Rough figures, taken from calculations and perturbed at random

Compound & System & Method & Remark & Result \\
\hline
bixbyite Y2O3 & As_i(+3) & approximate HSE06 & - & migration barrier (in all three dimensions) 2.22 eV \\
monoclinic ZrO2 & nearest-neighbor pair of Ta in place of one Zr atom and C substituting for O & approximate HSE06 & the host may rearrange around C_O–Ta_Zr(+7); C_O–Ta_Zr(+7) may not be converged; C_O(+6) may not be converged & association energy for C_O(+6) + Ta_Zr(+1) → C_O–Ta_Zr(+7) -0.45 eV \\